Surrogate-model predictions

When FeAl3Si2(100) deposited on DyCl3(001) is calculated with surrogate r2SCAN+rVV10 (remark: this method failed a lab check: work of separation), the interfacial work of separation is 0.42 J/m^2. We ran surrogate r2SCAN+rVV10 on a Na(110)/rock salt-type ZrC(001) stack (remark: this method has passed no lab check, and failed one on pairs that react) and found that its interfacial work of separation is 0.9 J/m^2. We ran surrogate r2SCAN+rVV10 on P63/mmc Co(0001) on Pmc21 ScAlN2(010) [wurtzite (10-10)] (remark: this method failed a lab check: work of separation) and found that its interfacial work of separation is 1.98 J/m^2. We ran surrogate r2SCAN+rVV10 on Fm-3m InTe(110) on R-3c LaCuO3(10-14) and found that its interfacial work of separation is 1.35 J/m^2. We ran surrogate r2SCAN+rVV10 on an Y(0001)/C49-type HfSi2(111) stack (remark: this method has passed no lab check, and failed one on pairs that react) and found that its interfacial work of separation is 3.17 J/m^2. When Ag(100) deposited on CuAlSe2(110) is calculated with surrogate r2SCAN+rVV10 (remark: this method failed a lab check: work of separation), the interfacial work of separation is 0.9 J/m^2. When Pa(101) deposited on SrNb4O6(001) is calculated with surrogate r2SCAN+rVV10, the interfacial work of separation is 2.5 J/m^2. When R-3m B(01-12) on P2/c MgWO4(010) is calculated with surrogate r2SCAN+rVV10, the interfacial work of separation is 2.4 J/m^2. When NiSb(10-11) deposited on PbS(111) is calculated with surrogate r2SCAN+rVV10 (remark: this method failed a lab check: work of separation), the interfacial work of separation is 0.93 J/m^2. We ran surrogate r2SCAN+rVV10 on Nb3Si2(111) deposited on Cr2AlC(0001) and found that its interfacial work of separation is 4.73 J/m^2. When VTc(110) deposited on ZrMo2(110) is calculated with surrogate r2SCAN+rVV10, the interfacial work of separation is 5 J/m^2. We ran surrogate r2SCAN+rVV10 on YPt2(100) deposited on YbHg(110) and found that its interfacial work of separation is 2.69 J/m^2. When R-3m CdCl2(0001) on Pc Ag2ZnSiS4(010) is calculated with surrogate r2SCAN+rVV10, the interfacial work of separation is 0.25 J/m^2. We ran surrogate r2SCAN+rVV10 on Co2B(211) deposited on ScB2(11-20) and found that its interfacial work of separation is 4.08 J/m^2. We ran surrogate r2SCAN+rVV10 on LaSb(100) deposited on NbGa3(101) and found that its interfacial work of separation is 1.7 J/m^2. When Fddd TiSi2(001) on P4/mmm FePt(101) is calculated with surrogate r2SCAN+rVV10, the interfacial work of separation is 4.21 J/m^2. We ran surrogate r2SCAN+rVV10 on Ba2Nb5O9(001) deposited on Ti5Si4(001) and found that its interfacial work of separation is 2.07 J/m^2. We ran surrogate r2SCAN+rVV10 on a Pt3Sn(111)/anti-CdI2-type Ta2C(0001) stack (remark: this method has passed no lab check, and failed one on pairs that react) and found that its interfacial work of separation is 4.91 J/m^2. When Zr5Te4(110) deposited on LaRu2(100) is calculated with surrogate r2SCAN+rVV10, the interfacial work of separation is 1.85 J/m^2. We ran surrogate r2SCAN+rVV10 on a Pb(001)/rock salt-type LiCl(110) stack (remark: this method failed a lab check: a work of adhesion's change between two substrates) and found that its interfacial work of separation is 0.27 J/m^2. When CuAu(101) deposited on Li3As(10-11) is calculated with surrogate r2SCAN+rVV10 (remark: this method failed a lab check: work of separation), the interfacial work of separation is 1.32 J/m^2. We ran surrogate r2SCAN+rVV10 on MgAg(111) deposited on Cs2TeBr6(111) (remark: this method failed a lab check: work of separation) and found that its interfacial work of separation is 0.98 J/m^2. When Fd-3m LiZn(110) on R-3m RbDyO2(10-14) is calculated with surrogate r2SCAN+rVV10 (remark: this method failed a lab check: work of separation), the interfacial work of separation is 0.88 J/m^2. When LaS(100) deposited on Cs2HgO2(101) is calculated with surrogate r2SCAN+rVV10 (remark: this method failed a lab check: work of separation), the interfacial work of separation is 0.77 J/m^2.